Predictions of a model fitted to DFT for known or invented materials (not calculations):

Within ML-r2SCAN, Y3Sr on a ZrO2 substrate (remark: a learned potential made the glass) is found to have a work of separation W_sep without relaxation of 4.20 J/m².

Within ML-r2SCAN, Mg3Fe on an Al2O3 substrate (remark: a learned potential made the glass) is found to have a work of separation W_sep without relaxation of 1.51 J/m².

CaRu on a HfO2 substrate was studied in ML-r2SCAN (remark: a learned potential made the glass), where its work of separation W_sep without relaxation equals 2.59 J/m².

Within ML-r2SCAN, Co3Ga on amorphous Al2O3 (remark: a learned potential made the glass) is found to have a work of separation W_sep without relaxation of 0.99 J/m².

LaMg on amorphous HfO2 was studied in ML-r2SCAN (remark: a learned potential made the glass), where its work of separation W_sep without relaxation equals 2.74 J/m².

crystalline Zr3HfN4 on an Al2O3 substrate, with 7 interfacial O atoms per nm² was studied in ML-r2SCAN (remark: a learned potential made the glass), where its work of separation W_sep without relaxation equals 4.14 J/m².

crystalline Ag3Ti on a SiO2 substrate was studied in ML-r2SCAN (remark: a learned potential made the glass), where its work of separation W_sep without relaxation equals 1.08 J/m².

Within ML-r2SCAN, crystalline Hf3AlC4 on amorphous ZrO2 with 4.5 O/nm² between them (remark: a learned potential made the glass) is found to have a work of separation W_sep without relaxation of 4.23 J/m².

Within ML-r2SCAN, largely disordered Tl3Zr on an Al2O3 substrate, with 4.5 interfacial O atoms per nm² (remark: a learned potential made the glass) is found to have a work of separation W_sep without relaxation of 2.60 J/m².

Ni3Tl on amorphous ZrO2 was studied in ML-r2SCAN (remark: a learned potential made the glass), where its work of separation W_sep without relaxation equals 0.63 J/m².

TiHf on a SiO2 substrate was studied in ML-r2SCAN (remark: a learned potential made the glass), where its work of separation W_sep without relaxation equals 3.50 J/m².

Within ML-r2SCAN, Mg3La on a ZrO2 substrate (remark: a learned potential made the glass) is found to have a work of separation W_sep without relaxation of 2.57 J/m².

TiMg on a ZrO2 substrate was studied in ML-r2SCAN (remark: a learned potential made the glass), where its work of separation W_sep without relaxation equals 2.79 J/m².

Within ML-r2SCAN, largely disordered CdZr on amorphous Al2O3 with 2 O/nm² between them (remark: a learned potential made the glass) is found to have a work of separation W_sep without relaxation of 2.88 J/m².

NbY on an Al2O3 substrate was studied in ML-r2SCAN (remark: a learned potential made the glass), where its work of separation W_sep without relaxation equals 3.54 J/m².

YW on a HfO2 substrate was studied in ML-r2SCAN (remark: a learned potential made the glass), where its work of separation W_sep without relaxation equals 3.36 J/m².